Estimates, from a fitted model

Columns: ML-estimated band gap [eV]; ML-estimated bulk modulus [GPa]; ML-estimated melting temperature [K]; ML-estimated formation enthalpy [eV/atom]
Ce2BrCN3: 2.65 71 1675 -1.5
Cs2PdP2S6: 2.13 13 843 -0.8
K0.76Cs0.04Fe1.6Se2: 0.59 21 1091 -0.73
Na3P0.2As0.8Se4: 2.13 23 825 -0.8
Ba2ScAlS5: 3.16 52 1692 -2.1
PHgAgS4: 2.45 37 879 -0.31
KNbMoO6: 3.30 57 1347 -2.4
Tl0.8In0.86Sn0.14Te2 (No. 140): 0.85 21 916 -0.38
Fe3Sc(PbO4)3: 1.75 180 1421 -1.6
CsMgAuO2: 2.96 44 1265 -1.7
SrBiClS0.05O1.95: 3.43 47 1326 -2.2
Rb4MnSe2O8: 3.73 36 1006 -1.7
Ag2Zn0.92Cd0.08SiTe4: 1.58 44 1001 -0.24
V0.12La1.88Pt2O5S2: 1.67 110 1570 -2.1
Cu2ZnSn0.24Si0.76Se4: 1.74 70 1209 -0.51
R-3 LiBiO3: 2.55 80 1187 -1.4
YAgS2 (No. 122): 2.50 63 1420 -1.5
CdRbS5SbSr2: 2.43 34 1222 -1.4
RbTl5Te3: 0.64 20 833 -0.44
La2Te2O7: 3.81 69 1548 -2.5
CsPbI1.2Br1.8: 2.22 14 783 -1.3
BeGeP2: 1.83 90 1633 -0.36
Li1.5Na3.5GaTe4 (No. 60): 2.00 22 916 -0.9
Na2TaZn2PtN5: 2.01 100 1299 -0.42